Machine-learning estimates, not calculations

Within ML-HSE06, interstitial C beside a Ge_Si substitution in orthorhombic Si2N2O is found to have a binding energy, neutral complex from neutral partners of 0.38 eV.

C hopping via vacancies in Y3Al5O12 (Ia-3d) (garnet, on O's site, paired with a vacancy of O, charge 0) was studied in estimated HSE06, where its energy barrier for diffusion (excluding formation) equals 1.81 eV.

Re on B moving with a neighbouring V_B [-2] in BAs (F-43m) (zinc-blende) was studied in ML-predicted r2SCAN, where its migration energy equals 3.3 eV.

The Cl_C-Sb_Si complex in 4H-SiC (P63mc) was studied in ML-HSE06, where its energy gain upon Cl_C(+2) + Sb_Si(+1) → Cl_C–Sb_Si(+3) equals -0.73 eV.